The numbers that follow are not calculations or measurements: all are machine-learned estimates of what the specified method would give. Some random noise has been added.

If you need the binding energy Eb (> 0 is attractive) for neutral pair from neutral constituents for the Li_{Si}-Feᵢ associate in 3C-carborundum (F4̄3m), surrogate HSE gives 4.4 eV.
Q: What is the surrogate HSE binding energy (positive if they attract) (between neutral defects) for Ca on Mo's site next to interstitial Sc in 2H-MoS2 (P63/mmc)? A: 2.2 eV.
Question: For Fe at an interstitial site at the interface that Si(100) forms with amorphous In0.9P0.1O1.6 (remark: an idealized interface; a learned potential made the glass), what is the minimum segregation energy (interface minus semiconductor interior, at the most favourable site) in surrogate r²SCAN? Answer: -0.3 eV.
Result for interstitial Co next to interstitial S in diamond-cubic Ge (Fd-3m), surrogate HSE level, complex binding energy (neutral pair from neutral constituents, energy cost of separating the pair): about 1.4 eV.
Entry for a pair made of a substitutional As impurity at the O site and a substitutional Bi impurity at the Ga site in beta-Ga<sub>2</sub>O<sub>3</sub>: surrogate HSE pair binding energy for neutral pair from neutral constituents (> 0 is attractive) = 2.67 eV.
The surrogate r²SCAN value of the interfacial segregation energy (energy at the preferred interface site, taking the semiconductor interior as zero) for an interface between amorphous Sc0.9Al0.1O1.5 and Si(100) containing one H atom in an interstitial position (remark: an idealized interface; a learned potential made the glass) is about -0.7 eV.
Modelling YIn on Ge(110) with Mo at an interstitial site at the interface (remark: an idealized interface) with surrogate r²SCAN, one finds that the solute segregation energy (energy with the dopant at its preferred interface site less that with it in the semiconductor) is -2.1 eV.
